ML-r2SCAN+rVV10 gives C15H9NO4 (space group P-1, triclinic) a mean electron effective mass of 7 electron masses.

ML-DFT-r2SCAN predicts that YMnW2O8 (space group P2/c) has a mean electron effective mass of 6 electron masses.

ML-DFT-r2SCAN predicts that Cu2CoMnLiCs2H13 (space group P3, trigonal) has a mean electron effective mass of 2.1 electron masses.

ML-r2SCAN+U gives BiCe3O4Br4 (space group Pmm2, orthorhombic) a mean electron effective mass of 2.5 electron masses.

ML-DFT-r2SCAN predicts that TaTiGaO6 (space group P-31c, trigonal) has a mean electron effective mass of 1.4 electron masses.

ML-DFT-r2SCAN predicts that CaLa2Sc6Te13 (space group Amm2) has a mean electron effective mass of 0.6 electron masses.

ML-r2SCAN+rVV10 predicts that gallium vanadate (space group Imma, orthorhombic) has a mean electron effective mass of 3 electron masses.

ML-r2SCAN+rVV10 gives BiGa6In3PCl22 (space group Pna21, orthorhombic) a mean electron effective mass of 16 electron masses.

ML-DFT-r2SCAN predicts that B2O2S (space group P-1, triclinic) has a mean electron effective mass of 1.2 electron masses.

ML-DFT-r2SCAN gives Y2Ca9CsClO16 (space group F-43m, cubic) a mean electron effective mass of 1.0 electron masses.

ML-r2SCAN+rVV10 predicts that K2AgSrCl5 (space group Cmc21) has a mean electron effective mass of 0.5 electron masses.

ML-DFT-r2SCAN predicts that Ti4Sr2O11 (space group C2, monoclinic) has a mean electron effective mass of 4 electron masses.